These calculated values have been blurred a little, so none is exact.

Checked the approximate r²SCAN+rVV10 work of separation for hexagonal AlN(11-20) covered by tetragonal TiAl(101) (remark: this method failed a lab check: work of separation) and got about 2.3 J/m².
For trigonal BaMg2P2(10-11) covered by tetragonal Cu2HgSiTe4(001), approximate r²SCAN+rVV10 gives the work of separation as 0.9 J/m².
In the case of cubic ZnS(110) covered by cubic Ca3SnO(110), the work of separation from approximate r²SCAN+rVV10 is about 2.0 J/m².
Within approximate r²SCAN+rVV10, the work of separation for wurtzite-stannite Cu2ZnSiS4(110) covered by orthorhombic SiSe2(100) comes to about 0.6 J/m².
In approximate r²SCAN+rVV10, the work of separation associated with tetragonal AgYTe2(100) covered by tetragonal TiAl3(001) (remark: this method failed a lab check: work of separation) is 1.50 J/m².
For reference, the approximate r²SCAN+rVV10 work of separation for orthorhombic Sn2S3(001) covered by trigonal Ta2C(01-11) (remark: this method failed a lab check: work of separation) is about 2.31 J/m².
For D03 LaMg3(111) covered by fcc Cu(111), approximate r²SCAN+rVV10 gives the work of separation as 2.30 J/m².
Within approximate r²SCAN+rVV10, the work of separation for Ag(001) on top of Hf-terminated SrHfO3(101) (remark: this method failed a lab check: a work of adhesion's change between two substrates) comes to about 1.00 J/m².
The approximate r²SCAN+rVV10 number for the work of separation of hexagonal Al5C3N(0001) covered by NaCl-type TbAs(100) (remark: this method failed a lab check: work of separation) is 1.04 J/m².
For the work of separation of P4/nmm SnO(001) on Pna21 BiInO3(110), approximate r²SCAN+rVV10 yields 0.75 J/m².
The work of separation for P4/nmm InBi(102) on Pnma Ir3Si4(100), according to approximate r²SCAN+rVV10, is about 2.1 J/m².
[approximate r²SCAN+rVV10] The work of separation for orthorhombic Y3TaO7(010) covered by orthorhombic ZnSiN2(010) is about 1.30 J/m².
For the work of separation of Fm-3m GeTe(110) on F-43m BAs(110), approximate r²SCAN+rVV10 yields about 1.0 J/m².
Question: For Pt(111) on top of HfSi(210) (remark: this method failed its lab check), what is the work of separation in approximate r²SCAN+rVV10? Answer: about 4.97 J/m².
Turning to BL FeC2N2S2, the approximate r²SCAN+rVV10 work of separation amounts to 0.17 J/m².
